In<sub>x</sub>Al<sub>1−x</sub>As (x = 0.8125)/InP<sub>1−x</sub>Sb<sub>x</sub> (x = 0.5) interface grown on InP(001) by ML-HSE06 with spin–orbit coupling (remark: this method failed a lab check) → conduction band offset E<sub>c</sub>(InP<sub>0.5</sub>Sb<sub>0.5</sub>) − E<sub>c</sub>(In<sub>0.8125</sub>Al<sub>0.1875</sub>As) 0.28 eV
In<sub>0.4375</sub>Ga<sub>0.5625</sub>As<sub>0.9375</sub>Sb<sub>0.0625</sub>/In<sub>0.75</sub>Al<sub>0.25</sub>As<sub>0.5625</sub>Sb<sub>0.4375</sub> interface grown on InP(001) by ML-HSE06 with spin–orbit coupling (remark: this method failed a lab check) → conduction band offset E<sub>c</sub>(In<sub>0.75</sub>Al<sub>0.25</sub>As<sub>0.5625</sub>Sb<sub>0.4375</sub>) − E<sub>c</sub>(In<sub>0.4375</sub>Ga<sub>0.5625</sub>As<sub>0.9375</sub>Sb<sub>0.0625</sub>) 0.41 eV
Si<sub>1−x</sub>Ge<sub>x</sub> (x = 0.71875)/Hg<sub>x</sub>Mg<sub>1−x</sub>S (x = 0.0625) interface grown on Si<sub>0.375</sub>Ge<sub>0.625</sub>(001) by ML-HSE06 with spin–orbit coupling (remark: this method failed a lab check) → conduction band offset E<sub>c</sub>(Hg<sub>0.0625</sub>Mg<sub>0.9375</sub>S) − E<sub>c</sub>(Si<sub>0.28125</sub>Ge<sub>0.71875</sub>) 0.09 eV
Ge<sub>1−x</sub>Sn<sub>x</sub> (x = 0.125)/Si<sub>1−x</sub>Ge<sub>x</sub> (x = 0.75) interface grown on Cu(001) by ML-HSE06 with spin–orbit coupling (remark: this method failed a lab check) → conduction band offset E<sub>c</sub>(Si<sub>0.25</sub>Ge<sub>0.75</sub>) − E<sub>c</sub>(Ge<sub>0.875</sub>Sn<sub>0.125</sub>) 0.14 eV
InAs<sub>1−x</sub>P<sub>x</sub> (x = 0.8125)/Al<sub>0.375</sub>Ga<sub>0.625</sub>As<sub>0.5625</sub>Sb<sub>0.4375</sub> interface grown on AlAs<sub>0.625</sub>Sb<sub>0.375</sub>(001) by ML-HSE06 with spin–orbit coupling (remark: this method failed a lab check) → conduction band offset E<sub>c</sub>(Al<sub>0.375</sub>Ga<sub>0.625</sub>As<sub>0.5625</sub>Sb<sub>0.4375</sub>) − E<sub>c</sub>(InAs<sub>0.1875</sub>P<sub>0.8125</sub>) 0.59 eV
In<sub>x</sub>Ga<sub>1−x</sub>Sb (x = 0.125)/InAs interface grown on InP(001) by ML-HSE06 with spin–orbit coupling (remark: this method failed a lab check) → conduction band offset E<sub>c</sub>(InAs) − E<sub>c</sub>(In<sub>0.125</sub>Ga<sub>0.875</sub>Sb) -0.94 eV
In<sub>x</sub>Ga<sub>1−x</sub>P (x = 0.25)/Si<sub>1−x</sub>Ge<sub>x</sub> (x = 0.5625) interface grown on Ge(110) by ML-HSE06 with spin–orbit coupling (remark: this method failed a lab check) → conduction band offset E<sub>c</sub>(Si<sub>0.4375</sub>Ge<sub>0.5625</sub>) − E<sub>c</sub>(In<sub>0.25</sub>Ga<sub>0.75</sub>P) -0.33 eV
In<sub>0.625</sub>Ga<sub>0.375</sub>As<sub>0.1875</sub>P<sub>0.8125</sub>/In<sub>0.3125</sub>Al<sub>0.5</sub>Ga<sub>0.1875</sub>As interface grown on In<sub>0.375</sub>Al<sub>0.625</sub>As(001) by ML-HSE06 with spin–orbit coupling (remark: this method failed a lab check) → conduction band offset E<sub>c</sub>(In<sub>0.3125</sub>Al<sub>0.5</sub>Ga<sub>0.1875</sub>As) − E<sub>c</sub>(In<sub>0.625</sub>Ga<sub>0.375</sub>As<sub>0.1875</sub>P<sub>0.8125</sub>) 0.24 eV